Neural-network predictions for real and hypothetical materials (not calculations).

- film of rutile-type CoF₂(100) on monoclinic InGa₃N₄(010) [wurtzite (11-20)]: ML-r2SCAN+rVV10 (remark: this method failed a lab check) ideal work of separation (W_sep) 1.70 J m-2
- SrHgO₂ [P6₃/mcm, No. 193], (101̄0) slab: ML-r2SCAN+rVV10 surface energy γ 0.55 J m-2
- SiO₂-SrO-WO₃ glass (molar ratio 72:14:14): ML-r2SCAN with HSE06's shift (remark: a learned potential made the glass; this method failed a lab check) estimated Tauc gap 4.78 eV
- tetragonal MnF₂(110) deposited on cubic CdTe(110): ML-r2SCAN+rVV10 with HSE06 band edges VBO (MnF₂ − CdTe) -1.71 eV
- C₁₆H₃₂O₄ [P1̄, No. 2], at 300 kelvin: ML-r2SCAN+rVV10 lattice thermal conductivity without isotope scattering 2.33 W m-1 K-1
- Se₅₇B₁₈Te₁₇As₈ glass: ML-r2SCAN+rVV10 (remark: a learned potential made the glass) formation energy E_f -0.14 eV atom⁻¹
- Tm15In12Co2Ni4 [Pbam]: ML-DFT-r2SCAN bulk resistivity at room temperature 59 micro-ohm cm
- fcc Cu(110)/SiO₂(101) (P4₁2₁2) Schottky contact: ML-r2SCAN+rVV10 with HSE06 band edges (remark: this method failed a lab check) n-type barrier height 3.23 eV
- stannite copper zinc tin selenide, (001) slab: ML-DFT-r2SCAN ionization energy 4.92 eV
- B₂GaAl₄ [R3̄m, No. 166]: ML-DFT-r2SCAN modulus of rigidity 60 GPa
- Ac₂Nb₂PHO₇ [C2/c, No. 15]: ML-r2SCANh electronic part of the relative permittivity (ε_el) 4.74
- CaPbAl₄O₈ [Cc, No. 9], at 300 kelvin: ML-DFT-r2SCAN lattice thermal conductivity without isotope scattering 2.40 W m-1 K-1
- Ba₂SrHf₇ZrTeO₂₂ [P1̄, No. 2]: ML-r2SCAN+rVV10 B_0 117 GPa
- LaYSc₂O₆ [Pmn2₁, No. 31]: ML-DFT-r2SCAN formation energy from the elements -3.85 eV atom⁻¹
- Hf₅Si₃ on a SiGe(100) substrate: ML-DFT-r2SCAN interface energy E_int 0.94 J m-2
- PO₂.₀₄N₀.₃₁ glass: ML-r2SCAN+rVV10 (remark: a learned potential made the glass) Young modulus 64 GPa
- Pt2Ni3Y [R-3m], (0001) surface: ML-RPBE RPBE-calculated hydrogen adsorption energy ΔE_H* -0.60 eV
- BiAl2S4 [P4/nnc]: ML-r2SCAN and r2SCAN+rVV10 electronic part of the relative permittivity (ε_el) 5.79
- dinickel germanide (Ni₂Ge) [Pm, No. 6], (201̄) slab: ML-DFT-r2SCAN work function Φ 4.83 eV
- Hf5Si2C3 [R-3m], neutral Si vacancy, Si-rich: ML-DFT-r2SCAN defect formation energy 2.01 eV
- amorphous As14Ge17Te69: ML-r2SCAN+D3 (remark: a learned potential made the glass) energy of formation 0.09 eV atom⁻¹
- SrVO3 on Si(001), with segregated Pt: ML-DFT-r2SCAN interface energy E_int -1.36 J m-2
- Zn6VO4(PO4)3 [P1], Si on V's site: an ML model of the study of a defect (r2SCAN, against HSE06's band edges) (remark: further charges may be stable) formation energy of the defect with the Fermi level at mid-gap, under growth conditions that favour it 1.20 eV
- Pd(110)–1L-Sb₂Te₃ interface: ML-r2SCAN+rVV10 with HSE06 band edges (remark: this method failed a lab check) n-type barrier height 0.07 eV